| Formula | Theory | Remark | Young's modulus [GPa] |
|---|---|---|---|
| non-crystalline Y$_{0.45}$Si$_{0.11}$Te$_{0.17}$S$_{0.27}$ | ML-r2SCAN+rVV10 | a learned potential made the glass | 59 |
| amorphous N67B22Ge7Hf4 | ML-DFT (r2SCAN) | a learned potential made the glass; the modulus is about 15% above a fully relaxed glass's | 138 |
| amorphous Zn63Al20Ge17 oxide | ML-r2SCAN+rVV10 | a learned potential made the glass | 94 |
| non-crystalline Si$_{0.47}$N$_{0.18}$O$_{0.35}$ (2.404 g/cc) | ML-r2SCAN+rVV10 | a learned potential made the glass | 133 |
| amorphous Cu58Si35Hf7 oxide | ML-r2SCAN+rVV10 | a learned potential made the glass | 74 |
| non-crystalline Nb$_{0.56}$Te$_{0.22}$Al$_{0.16}$Si$_{0.06}$O$_{2.2}$ | ML-r2SCAN+rVV10 | a learned potential made the glass | 66 |
| non-crystalline Ti$_{0.06}$Ge$_{0.26}$P$_{0.09}$Te$_{0.59}$ | ML-r2SCAN+rVV10 | a learned potential made the glass | 24.5 |
| non-crystalline aluminum yttrium hafnium oxynitride (Y/(Al+Y+Hf) = 0.41, Hf/(Al+Y+Hf) = 0.12, N/(N+O) = 0.24) | ML-r2SCAN+rVV10 | a learned potential made the glass | 132 |
| amorphous Ge24Sb15Se61 | ML-r2SCAN+rVV10 | a learned potential made the glass | 18.7 |
| non-crystalline Ge$_{0.15}$Si$_{0.15}$Se$_{0.7}$ | ML-r2SCAN+rVV10 | a learned potential made the glass | 12.6 |
| non-crystalline Ti$_{0.28}$Te$_{0.58}$S$_{0.14}$ | ML-r2SCAN+rVV10 | a learned potential made the glass | 28.6 |
| a-Si–Ti–O (29 at.% Si, 4.3 at.% Ti and 66.7 at.% O) | ML-r2SCAN+rVV10 | a learned potential made the glass | 63 |
| non-crystalline La$_{0.53}$Y$_{0.2}$Hf$_{0.15}$Zr$_{0.12}$O$_{1.635}$ | ML-r2SCAN+rVV10 | a learned potential made the glass | 98 |
| amorphous Bi oxide | ML-r2SCAN+rVV10 | a learned potential made the glass | 39.2 |
| non-crystalline silicon aluminum oxynitride (Al/(Si+Al) = 0.11, N/(N+O) = 0.29) | ML-r2SCAN+rVV10 | a learned potential made the glass | 121 |
| non-crystalline Ge$_{0.19}$Sb$_{0.23}$Se$_{0.58}$ | ML-r2SCAN+rVV10 | a learned potential made the glass | 19.7 |